# Estimates from a network trained on simulations for real and hypothetical materials (not first-principles results)

formula, method, unrelaxed work of separation [J/m²]
1L MoSSe (Se side down) contacted by Ru (0001), ML-r2SCAN+rVV10, 1.45
monolayer WSe2 on NbN(100), ML-r2SCAN+rVV10, 0.89
1L HfSe2 contacted by TiN (100), ML-r2SCAN+rVV10, 0.90
1L ZrNCl contacted by ZrSiSe, ML-r2SCAN+rVV10, 0.23
monolayer PtSe2 on Al(111), ML-r2SCAN+rVV10, 0.68
1L MoSi2N4 contacted by Al (111), ML-r2SCAN+rVV10, 0.32
1L MoSSe (Se side down) contacted by CoSi2 (110), ML-r2SCAN+rVV10, 0.59
monolayer phosphorene on RhTe2, ML-r2SCAN+rVV10, 0.34